Machine-learning estimates, not calculations

- cubic Sc2O3, complex formed by beryllium at an interstitial site and lanthanum incorporated on the scandium sublattice (Be_i–La_Sc): estimated DFT-HSE06 (remark: shallow levels aren't counted) (+2/0) charge transition level below the CBM 1.15 eV
- GaN, complex formed by cobalt at an interstitial site and aluminum incorporated on the gallium sublattice (Co_i–Al_Ga): ML-DFT-HSE06 (remark: shallow levels aren't counted) (+3/+2) charge transition level below the CBM 3.12 eV
- c-In2O3, complex formed by lithium incorporated on the indium sublattice and silver incorporated on the indium sublattice (Li_In–Ag_In): estimated DFT-HSE06 (remark: shallow levels aren't counted) (0/-1) charge transition level below the CBM 1.33 eV
- β-Ga2O3, complex formed by cobalt at an interstitial site and molybdenum incorporated on the gallium sublattice (Co_i–Mo_Ga): surrogate DFT-HSE06 (remark: shallow levels aren't counted) (+2/+1) charge transition level below the CBM 1.5 eV